Task: estimate the ML-r2SCAN+rVV10 with HSE06 band edges result for a film of Sb2Te3(0001) [R-3m] on Pr2O2Te(103) [I4/mmm] (remark: 4f levels left out).
Answer: hole barrier from Sb2Te3 into Pr2O2Te -0.09 eV

Q: What does ML-r²SCAN give for crystalline HfTiN2/amorphous HfSiO4 (remark: a learned potential made the glass; this method failed a lab check)?
A: The effective work function is 3.80 eV.

Q: What does ML-r²SCAN give for the (101) surface of Zr3RhAu5 (I4mm)?
A: The WF is 4.45 eV.

Q: What does ML-HSE06 give for Ca3MoN4 (#31)?
A: The electronic part of the relative permittivity (εel) is 4.68.

Task: estimate the ML-r²SCAN result for crystalline RuW/amorphous ZrO2 (remark: a learned potential made the glass; this method failed a lab check).
Answer: effective work function 4.14 eV

Task: estimate the ML-HSEsol result for SrMnS2 (#14).
Answer: ΔHf -1.74 eV per atom

Q: What does an ML model of the study of adsorption in HSE06+D4 (starting from r2SCAN+rVV10's structures) give for the (0001) Co2Ga3 surface (#164)?
A: The HSE06-D4 Ead of S is -1.47 eV.

Task: estimate the ML-r²SCAN result for ScAgPd4 (#146).
Answer: ωp 3.79 eV

Q: What does ML-r²SCAN give for Hf2Ni2Zr (#71)?
A: The estimated E_gap is 0.00 eV.

Q: What does ML-r2SCAN with HSE06 band edges give for a missing O atom in PtSn11O24 (#65) (under the most favorable growth conditions for the defect) (remark: further charges may be stable)?
A: The energy of defect formation with the Fermi level at the gap centre is 1.25 eV.

Task: estimate the ML-r²SCAN result for KYMg20Zn8Rh (R3m).
Answer: ωp 3.48 eV

Q: What does ML-r²SCAN give for Si at infinite dilution in A15 molybdenum?
A: The heat of solution with respect to the pure elemental solute is -0.81 eV.

Q: What does ML-r2SCAN+rVV10 give for PbS(100) [Fm-3m] on top of Sb2Se3(100) [Pnma] (remark: this method failed a lab check)?
A: The work of interfacial separation is 0.31 J m⁻².

Q: What does ML-r²SCAN give for Mg4Ag2B2TeO7 (#121)?
A: The r2SCAN electronic dielectric constant is 4.08.

Task: estimate the ML-r2SCAN with hybrid band edges result for an amorphous Y0.7Hf0.3ON0.43/4H-SiC gate stack (remark: a learned potential made the glass; this method failed a lab check).
Answer: electron barrier from 4H-SiC into Y0.7Hf0.3O1N0.43 -0.10 eV

Task: estimate the ML-RPBE result for the (131) surface of Lu2Zr4TiSi15 (Cmmm).
Answer: adsorption energy of OOH calculated with the RPBE functional 2.01 eV

Q: What does ML-r²SCAN give for Ca2MnAs2 (#72)?
A: The bulk elastic modulus is 53 GPa.

Q: What does ML-r2SCAN+rVV10 with HSE06 band edges give for P63/mmc Lu(10-10) on Cmce Bi2TeO6(110) (remark: this method failed a lab check)?
A: The n-SBH is 0.07 eV.

Task: estimate the ML-r2SCAN with HSE06 band edges result for Be vacancy in Mg3BeS4 (Ima2) (in the growth that favours it most) (remark: further charges may be stable).
Answer: energy of defect formation with the Fermi level at the gap centre 1.31 eV

Q: What does ML-r²SCAN give for Mg2Pa2Ni2BIr6 (Fm-3m)?
A: The shear modulus μ is 68 GPa.

Q: What does ML-r²SCAN give for the Ni–Mg antisite pair in Pr2MgNiO6 (#186) (charge: 0)?
A: The formation energy of a close antisite pair is 1.49 eV.

Task: estimate the ML-r²SCAN result for BaZrIn2Si4 (Cm).
Answer: ρ(300 K) 51 μΩ·cm

Task: estimate the ML model of a dielectric-dependent hybrid + SOC result for the LaGaO3/Ba0.5Pb0.5ZrO3 heterojunction, strained to SrTiO3 (001) (remark: this method failed a lab check).
Answer: electron barrier from LaGaO3 into Ba0.5Pb0.5ZrO3 -1.10 eV

Task: estimate the ML-r2SCAN+U+rVV10 result for the (03-32) Re4Sn2O9Cl2 surface (#150).
Answer: VBM depth below vacuum 5.91 eV